Q: What does ML-r2SCAN+rVV10 give for orthorhombic CaTiO3(100) covered by cubic TiW(100) [bcc (100)] (remark: this method failed a lab check)?
A: The work of interfacial separation is 2.1 J/m^2.

Q: What does ML-r2SCAN+rVV10 give for Ba and In on each other's sites in BaPt2In2 in I4/mmm (charge: 0)?
A: The defect formation energy E_form of a closely spaced antisite pair is 2.3 eV.

Q: What does ML-HSE06 with spin–orbit coupling give for the Hg0.3125Cd0.6875Te/Cd0.4375Mg0.5625Te heterojunction grown on CdTe(110) (remark: this method failed a lab check)?
A: The valence-band edge of Hg0.3125Cd0.6875Te above that of Cd0.4375Mg0.5625Te is 0.5 eV.

Task: estimate the ML-DFT (r2SCAN) result for the (10-1) Sb2CdMnO6 surface in No. 14.
Answer: surface formation energy 0.6 J/m^2

Q: What does ML-r2SCAN+rVV10 give for dilute-limit Rh incorporation in Bi in No. 166?
A: The solution energy E_sol (elemental solute reference) is 1.2 eV.

Q: What does ML-DFT (r2SCAN) give for ScIr6Al5 in Immm?
A: The modulus of elasticity in shear is 123 GPa.

Q: What does ML-DFT (r2SCAN) give for a film of crystalline Hf3TaC4 on a-ZrO2, with 4.5 O/nm² at the interface (remark: a learned potential made the glass; this method failed a lab check)?
A: The metal gate effective work function is 3.5 eV.

Q: What does ML-r2SCAN+rVV10 with HSE06 band edges give for the orthorhombic InBr(010)/tetragonal HfO2(001) interface?
A: The valence-band edge of InBr above that of HfO2 is 4.1 eV.